Surrogate-model predictions

* tetragonal TiAlN2(001) [rock salt (100)]/wurtz-kesterite Ag2ZnSiS4(010): surrogate r2SCAN+rVV10 (remark: this method failed a lab check: work of separation) work of separation 1.12 J/m²
* cubic LaRu2(110)/tetragonal WSi2(001): surrogate r2SCAN+rVV10 work of separation 4.28 J/m²
* cubic LaSb(100)/fcc Pb(111): surrogate r2SCAN+rVV10 work of separation 0.86 J/m²
* Fd-3m ZrMo2(111) on Fd-3m YPt2(111): surrogate r2SCAN+rVV10 work of separation 4.98 J/m²
* β′-NbRu(101)/orthorhombic Mo2C(101): surrogate r2SCAN+rVV10 work of separation 4.8 J/m²
* hexagonal Zr5Si3(0001)/MAX-phase Ti2AlN(0001): surrogate r2SCAN+rVV10 work of separation 4.26 J/m²
* cubic CoGa(110)/ilmenite-type CaSnO3(01-12): surrogate r2SCAN+rVV10 (remark: this method failed a lab check: work of separation) work of separation 1.1 J/m²
* cubic LaSb(100)/hexagonal AuSn(10-11): surrogate r2SCAN+rVV10 work of separation 1.28 J/m²